Estimated by a model fitted to DFT

When Fd3̄m LaNi₂(100) covered by Fm3̄m Ag(100) is calculated with ML-predicted r²SCAN+rVV10, the ideal work of separation (W_sep) is 2.2 J m-2.